Machine-learning estimates for real and hypothetical materials (not calculations).

The (010) face of MgNi4As3 [#44] was studied in ML-r²SCAN+rVV10, where its surface energy equals 1.04 J/m².

The (11-1) surface of Mg2B2CO7 [Cc] was studied in ML-DFT-r2SCAN, where its surface energy equals 0.74 J/m².

Within ML-DFT-r2SCAN, the (111) face of ZrRhAl6 [#123] is found to have a surface energy of 1.46 J/m².

The (211) surface of MnGaSeS [I212121] was studied in ML-DFT-r2SCAN, where its surface energy equals 0.49 J/m².